Surrogate-model predictions

Compound  Method  Remark  Work of separation [J/m^2]
P21/c MoO2(10-1) on Pmc21 AlGaN2(100) [wurtzite (11-20)]  ML-r²SCAN+rVV10  this method failed a lab check: work of separation  1.75
P6$_2$22 CrSi$_2$ (10$\bar{1}$0)/P4/nmm BaZrN$_2$ (001)  ML-r²SCAN+rVV10  -  2.12
P6$_3$/m Nb$_3$S$_4$ (11$\bar{2}$0)/Pbam Ca$_2$SnO$_4$ (010)  ML-r²SCAN+rVV10  this method failed a lab check: work of separation  1.3
Pnnm Pd$_2$B (101)/Cmcm Y$_3$Ge$_4$ (001)  ML-r²SCAN+rVV10  -  2.56
I$\bar{4}$ Ni$_3$P (100)/Fm$\bar{3}$m LaMg$_3$ (110)  ML-r²SCAN+rVV10  -  2.95
P63/mmc Ru(10-11) on P-6m2 MoP(0001)  ML-r²SCAN+rVV10  -  5.87
P$\bar{6}$m2 TaN (10$\bar{1}$1)/Fm$\bar{3}$m Pt (100)  ML-r²SCAN+rVV10  -  5.66
P4/mmm PdHg(110) on Pm-3m VRh3(110)  ML-r²SCAN+rVV10  -  2.98
Pmmn TaNi$_3$ (010)/R$\bar{3}$m RbSmSe$_2$ (10$\bar{1}$4)  ML-r²SCAN+rVV10  this method failed a lab check: work of separation  2.02
CoAl (110) in contact with rock salt-structured NaF (110)  ML-r²SCAN+rVV10  this method failed a lab check: a work of adhesion's change between two substrates  0.6
Fd$\bar{3}$m CoAl$_2$O$_4$ (100)/Pm$\bar{3}$m ScF$_3$ (100)  ML-r²SCAN+rVV10  -  2.46
Cmcm ScGe (001)/I4/mcm Ta$_2$B (211)  ML-r²SCAN+rVV10  -  3.07
Pb(111) on LiYF4(101) (scheelite structure)  ML-r²SCAN+rVV10  this method failed a lab check: a work of adhesion's change between two substrates  0.29
P4/mbm Hf$_3$Ge$_2$ (100)/Pm$\bar{3}$m CuAu$_3$ (110)  ML-r²SCAN+rVV10  -  3.61
P63/mmc Ti2GaN(0001) on Pnnm InS(010)  ML-r²SCAN+rVV10  this method failed a lab check: work of separation  3.73
P6$_3$/mmc Ru (0001)/Pm$\bar{3}$n V$_3$Si (100)  ML-r²SCAN+rVV10  -  5.4
Pm$\bar{3}$m CuAu$_3$ (100)/P4$_2$/mnm RuO$_2$ (100)  ML-r²SCAN+rVV10  -  1.69
Pm$\bar{3}$m FeNi$_3$ (111)/Fm$\bar{3}$m ScSb (100)  ML-r²SCAN+rVV10  -  2.56
Pm$\bar{3}$m LuPd (110)/Fm$\bar{3}$m PbF$_2$ (110)  ML-r²SCAN+rVV10  this method failed a lab check: work of separation  1.78
Pm$\bar{3}$m BaMoO$_3$ (100)/Immm V$_3$B$_4$ (110)  ML-r²SCAN+rVV10  -  3.06
P63/mmc Pr(0001) on Pnma ScAlO3(110)  ML-r²SCAN+rVV10  this method failed a lab check: work of separation  1.68
I4/mmm Gd2BiO2(101) on Pnma IrGe(001)  ML-r²SCAN+rVV10  -  1.61
P4$_2$/mnm TaO$_2$ (101)/P6$_3$/mmc Cr$_2$AlC (0001)  ML-r²SCAN+rVV10  -  4
Fm-3m Ni(111) on R-3m HgIn(11-20)  ML-r²SCAN+rVV10  -  2.47